crystal  symmetry  case  method  remark  result
Ag2Li3KGe3O6  P42/mnm  -  ML-HSE06  without LO-TO splitting  highest-frequency Γ mode without LO–TO splitting 816 cm⁻¹
Ca6Sb2AsP(011) surface  P21/c  -  ML-r2SCAN  -  DFT-r2SCAN adsorption energy of atomic oxygen -0.95 eV
Zn6TiZr2(10-13) surface  P6/mmm  -  ML-r2SCAN  -  surface formation energy 1.72 J/m2
GaRu4Ti3  Pmmm  -  ML-r2SCAN  -  formation energy per atom -0.76 eV/atom
NbV3O20P4(0001) surface  P63  from the bulk band edges  ML-r2SCAN+U  -  ionization potential (IP) 9.18 eV
non-crystalline S-Nb-Ge (27 at.% Nb and 4 at.% Ge, balance S)  -  -  ML-r2SCAN with HSE06's shift  a learned potential made the glass; this method failed a lab check  predicted Tauc gap 1.92 eV
amorphous As40Se60  -  -  an ML model of a learned potential  -  density ρ 4.23 g/cc
Ga5In5Na4K6Te20  C2/c  -  ML-r2SCAN+rVV10  -  bulk modulus B 21.4 GPa
indium antimonide (InSb)  Cm  (010)-oriented surface  ML-r2SCAN+rVV10  -  surface formation energy 0.50 J/m2
amorphous Al55S45 oxynitride with 32% N  -  -  ML-r2SCAN  a learned potential made the glass  formation energy per atom -2.11 eV/atom
crystalline Pb3Pt/amorphous ZrO2 stack, with 7 O/nm² at the interface  -  -  ML-r2SCAN  a learned potential made the glass; this method failed a lab check  metal gate effective work function 5.02 eV
TiSi(001)–TiN(001) interface  -  -  ML-r2SCAN+rVV10  this method failed a lab check  interface separation energy 1.73 J/m2
monolayer MoSSe (S side down) on IrTe2  -  -  ML-r2SCAN+rVV10  -  work of separation without relaxation 0.32 J/m2
YRuIrGa2  I-4m2  -  ML-r2SCAN  -  predicted band-gap energy 0.00 eV
non-crystalline Ge-Te-Se (35 at.% Te and 23 at.% Se, balance Ge)  -  -  ML-HSE06  a learned potential made the glass  predicted electronic gap not counting tail states 1.43 eV
junction between GaAs0.9375P0.0625 and Ga0.1875Al0.8125P0.875Sb0.125, pseudomorphic on GaP(110)  -  -  ML-HSE06+SOC  this method failed a lab check  CBO (second layer − the first layer) -0.36 eV
CuAlS2(110) [I-42d]/MnSe(100) [Fm-3m] interface  -  -  ML-r2SCAN+rVV10 with HSE06 band edges  -  VBO (film − the substrate) -0.44 eV
AuPb2Br7  P-1  -  ML-r2SCAN+rVV10  without LO-TO splitting  highest-frequency Γ mode without LO–TO splitting 233 cm⁻¹
BeO(0001)B [P63mc]/NaInSe2(01-12) [R-3m] interface  -  -  ML-r2SCAN+rVV10 with HSE06 band edges  -  VBO (film − the substrate) -2.17 eV
Mo2FeCsO8  C2/c  -  ML-r2SCAN+U and HSE06  -  high-frequency dielectric constant 3.26
Sc6CO6(10-10) surface  R-3m  -  ML-r2SCAN  -  surface formation energy 1.35 J/m2
Mo alloyed with Mg (T = 900 K)  -  -  ML-r2SCAN  -  free energy change per solute atom on segregation from the bulk to grain boundaries -0.48 eV
YCu2Si3Rh4Au3  P-6  -  ML-r2SCAN  -  bulk modulus B 174 GPa
La5YSc2  I4/mmm  -  ML-r2SCAN  -  formation energy per atom 0.09 eV/atom